Formula	Theory	Remark	Volumetric mass density [g cm⁻³]
amorphous 47.1In2O3–27.9ZnO–25SnO2 (mol%)	ML-r2SCAN+rVV10	a learned potential made the glass	6.67
a-Ni44Si56	ML-DFT-r2SCAN	a learned potential made the glass	5.62
amorphous 63WO3–37HfO2 (mol%)	ML-r2SCAN+rVV10	a learned potential made the glass	6.34
amorphous 29.5Al2O3–48.5HfO2–22P2O5 (mol%)	ML-r2SCAN+rVV10	a learned potential made the glass	4.86
amorphous Ba–Ti–O–N (49.9 at.% Ba, 6.2 at.% Ti, 7.5 at.% O and 36.5 at.% N)	ML-r2SCAN+rVV10	a learned potential made the glass	5.05
amorphous Al61Ga27Mo12 oxide	ML-r2SCAN+rVV10	a learned potential made the glass	4.14
amorphous 50.4Ta2O5–30.1SiO2–19.5TiO2 (mol%)	ML-r2SCAN+rVV10	a learned potential made the glass	6.09
amorphous Ga44In30Al13Fe13 oxide	ML-r2SCAN+rVV10	a learned potential made the glass	5.52
amorphous In69Zn20W11 oxide	ML-r2SCAN+rVV10	a learned potential made the glass	6.81
amorphous Zr54Sr46 oxide	ML-r2SCAN+rVV10	a learned potential made the glass	4.87
amorphous Ta87Sc13 oxynitride with 50% N	ML-r2SCAN+rVV10	a learned potential made the glass	8.49
amorphous 38.9Ta2O5–47.3HfO2–13.7Sc2O3 (mol%)	ML-r2SCAN+rVV10	a learned potential made the glass	7.78
Ni67P33 metallic glass	ML-DFT-r2SCAN	a learned potential made the glass	7.25
a-Sb42Ge13Ag45	ML-r2SCAN+rVV10	a learned potential made the glass	7.67
a-Ge22Sb9Se52Te17	ML-r2SCAN+rVV10	a learned potential made the glass	4.68
amorphous Co81B13W6	ML-DFT-r2SCAN	a learned potential made the glass	9.56
amorphous Ge12Y15Sb4Te69	ML-r2SCAN+rVV10	a learned potential made the glass	5.51
amorphous B65Mg21Ge14 oxide	ML-r2SCAN+rVV10	a learned potential made the glass	2.56
a-Zr0.93Pb0.07O0.925N0.67	ML-r2SCAN+rVV10	a learned potential made the glass	5.79
amorphous Ta59Ga21Al20 oxide	ML-r2SCAN+rVV10	a learned potential made the glass	6.49
a-Ge21S58Si21	ML-r2SCAN+rVV10	a learned potential made the glass	2.52
a-Sc0.28Al0.25Hf0.25Sr0.22O0.665N0.567	ML-r2SCAN+rVV10	a learned potential made the glass	5.41
amorphous 82ZrO2–18TiO2 (mol%)	ML-r2SCAN+rVV10	a learned potential made the glass	5.27
amorphous 31.1B2O3–20.5Al2O3–39.4BaO–9.1GeO2 (mol%)	ML-r2SCAN+rVV10	a learned potential made the glass	3.60
amorphous 83SiO2–17Ta2O5 (mol%)	ML-r2SCAN+rVV10	a learned potential made the glass	3.80
Fe72Zn15Si8Cu5 metallic glass	ML-DFT-r2SCAN	a learned potential made the glass	7.45
amorphous 77.7HfO2–14.3Ta2O5–8SiO2 (mol%)	ML-r2SCAN+rVV10	a learned potential made the glass	8.54
amorphous Si55La29Cr16 oxide	ML-r2SCAN+rVV10	a learned potential made the glass	4.05
a-As54Sb19Se27	ML-r2SCAN+rVV10	a learned potential made the glass	5.04
amorphous 44.3SiO2–42ZnO–13.6Nb2O5 (mol%)	ML-r2SCAN+rVV10	a learned potential made the glass	3.85
amorphous 49.4SnO2–38.2TiO2–12.4Al2O3 (mol%)	ML-r2SCAN+rVV10	a learned potential made the glass	5.13
amorphous Ba51Hf49 oxide	ML-r2SCAN+rVV10	a learned potential made the glass	6.92